Surrogate-model predictions

When a nearest-neighbor pair of a P atom occupying an In site and substitutional Hf on the In sublattice in bixbyite In2O3 is calculated with ML-HSE06, the fixed-charge binding energy (q = +3) is -0.25 eV.
When a nearest-neighbor pair of F replacing an As atom and a Ca_B substitution in zinc-blende BAs is calculated with estimated HSE06, the binding energy (positive if they attract) (Ca_B(-1) + F_As(0) → Ca_B–F_As(-1)) is 2.49 eV.
When a nearest-neighbor pair of a copper vacancy and nitrogen substituting for oxygen in Cu2O (space group Pn-3m) is calculated with ML-predicted HSE06, the E_B (neutral) is 1 eV.
When arsenic substituting for oxygen paired with an extra, interstitial cobalt atom in monoclinic HfO2 is calculated with estimated HSE06, the binding energy (positive if they attract) (As_O(+5) + Co_i(+2) → As_O–Co_i(+7)) is -1.57 eV.
When interstitial Cr beside Al in place of one Sc atom in bixbyite Sc2O3 is calculated with surrogate HSE06, the binding energy for Al_Sc(0) + Cr_i(+2) → Al_Sc–Cr_i(+2) is 0.68 eV.
We ran ML-predicted HSE06 on the P_Mo-Sn_Mo complex in 2H-MoS2 and found that its binding energy (positive if they attract) (between neutral defects) is 0.29 eV.
When one Sb atom in place of a host La atom paired with one B atom in place of a host Al atom at nearest-neighbour distance in rhombohedral LaAlO3 (space group R-3c) is calculated with ML-predicted HSE06, the binding energy associated with B_Al(0) + Sb_La(0) → B_Al–Sb_La(0) is 0.33 eV.
When substitutional Al on the Si sublattice next to an extra, interstitial F atom in 4H-SiC is calculated with ML-estimated HSE06, the reaction energy gain for Al_Si(-1) + F_i(+1) → Al_Si–F_i(0) is 1.04 eV.
We ran surrogate HSE06 on In on La's site next to a vacancy of La in hexagonal La2O3 and found that its binding energy (positive if they attract) (In_La(0) + v_La(-1) → In_La–v_La(-1)) is 0.46 eV.
We ran ML-predicted HSE06 on a complex of a P atom occupying a Ge site and interstitial Fe in Ge-I and found that its complex binding energy, P_Ge(+1) + Fe_i(0) → P_Ge–Fe_i(+1) is 0.06 eV.
We ran surrogate HSE06 on Ge on Ga's site next to S on As's site in zinc-blende GaAs and found that its binding energy of the 0 complex is 0.26 eV.
We ran estimated HSE06 on La on Zr's site next to interstitial Ni in monoclinic ZrO2 and found that its binding energy (positive if they attract) (Fermi level at the host's own trapped hole's level) is 0.22 eV.